Estimated by a model fitted to DFT

{"formula": "GaAs", "sg": "F-43m", "case": "Ta_i in the +1 charge state, zinc-blende", "xc": "ML-predicted r2SCAN", "rate-limiting migration barrier [eV]": 1.59}
{"formula": "HfSiO4", "sg": "I41/amd", "case": "mobile interstitial Sr, q = +2, zircon-type", "xc": "ML-predicted HSE06", "migration energy [eV]": 0.47}
{"formula": "4H-SiC", "case": "Ni atom at an interstitial site carrying total charge +2", "xc": "surrogate r2SCAN", "migration energy [eV]": 2.39}
{"formula": "ZrO2", "case": "-5 state of Ga on Zr moving with a neighbouring V_Zr, tetragonal", "xc": "ML-estimated r2SCAN", "migration enthalpy [eV]": 2.52}
{"formula": "InP", "case": "Se_P with a neighbouring V_P, q = -2, zinc-blende", "xc": "ML-HSE06", "kinetic barrier to long-range diffusion [eV]": 2.41}
{"formula": "zinc-blende ZnSe", "case": "Ge_Zn–V_Zn pair in the -2 charge state", "xc": "surrogate HSE06", "diffusion barrier [eV]": 1.59}
{"formula": "TiN", "case": "Ag_N–V_N pair, rock-salt", "xc": "surrogate r2SCAN", "diffusion barrier [eV]": 3.57}
{"formula": "AlAs", "case": "Ta_Al–V_Al pair in charge state -1, zinc-blende", "xc": "ML-r2SCAN", "rate-limiting migration barrier [eV]": 2.06}
{"formula": "θ-Al2O3", "case": "diffusing Sb interstitials with charge +1", "xc": "ML-r2SCAN", "diffusion barrier [eV]": 0.53}
{"formula": "InGaZnO4", "sg": "P2/m", "case": "tungsten migration by the interstitial mechanism, ordered crystalline, charge +3", "xc": "surrogate HSE06", "migration enthalpy [eV]": 1.67}
{"formula": "Si3N4", "case": "Sn in interstitial configuration carrying total charge +1, β-phase", "xc": "ML-r2SCAN", "migration barrier [eV]": 0.1}
{"formula": "CoSi2", "sg": "Fm-3m", "case": "Mn_Si–V_Si complex, fluorite-type", "xc": "surrogate r2SCAN", "migration barrier [eV]": 1.92}